Estimated by a model fitted to DFT

4H-SiC in P6₃mc, #186, Liᵢ-Sb_C
functional: ML-estimated HSE06
binding energy (isolated defects minus complex) for (Sb_C–Liᵢ)²⁺ from Sb_C⁺ + Liᵢ⁺: -0.06 eV

wurtzite GaN, F_N-Ag_Ga
functional: ML-HSE06
remark: shallow levels aren't counted
(+/0) level relative to the valence band maximum: 0.65 eV

C in Fd-3m, Ga on C's site next to Ge on C's site
functional: ML-HSE06
binding energy (isolated defects minus complex) for (Ga_C–Ge_C)⁺ from Ga_C⁺ + Ge_C⁰: 1.36 eV

wurtzite AlN in P63mc, In on Al's site next to Zn on Al's site
functional: ML-estimated HSE06
binding energy (isolated defects minus complex) for Fermi level at the valence band maximum: 0.01 eV

monoclinic HfO₂, vanadium in an interstitial position paired with a nitrogen-on-oxygen substitution
functional: ML-HSE06
remark: shallow levels aren't counted
acceptor ionization energy (0/−): 4.5 eV

Si-I, Zn_Si-Sb_Si
functional: surrogate HSE06
binding energy (isolated defects minus complex) for (Sb_Si–Zn_Si)⁰ from Sb_Si⁺ + Zn_Si⁻: 0.87 eV

theta-Al₂O₃, N_O-In_Al
functional: surrogate HSE06
binding energy (isolated defects minus complex) for (In_Al–N_O)⁺ from In_Al⁰ + N_O⁺: 0.06 eV

m-ZrO₂, Oᵢ-La_Zr
functional: ML-HSE06
remark: shallow levels aren't counted
(−/3−) level relative to the valence band maximum: 2.65 eV

ordered Hf₀.₅Zr₀.₅O₂ in Pc, #7, Li_Hf-Cu_Zr, ordered mixed crystal
functional: ML-estimated HSE06
binding energy (isolated defects minus complex) for (Cu_Zr–Li_Hf)⁺ from Cu_Zr⁰ + Li_Hf⁺: 1.34 eV

β-Ga₂O₃, Re_Ga-Cd_Ga
functional: surrogate HSE06
remark: shallow levels aren't counted
(2+/+) level relative to the valence band maximum: 1.84 eV

α-quartz SiO₂ in P3₂21, #154, Te_O-Ca_Si
functional: ML-estimated HSE06
binding energy (isolated defects minus complex) for (Ca_Si–Te_O)⁻ from Ca_Si⁻ + Te_O⁰: 3.08 eV